Learned estimates of DFT results for possibly hypothetical materials (not first-principles results).

C16H12N2O5 (P-1) / ML-r2SCAN+rVV10 shifted to the HSE06 gap / ideal solar cell efficiency η (thickness L = 0.5 μm, direct absorption): 2.7 %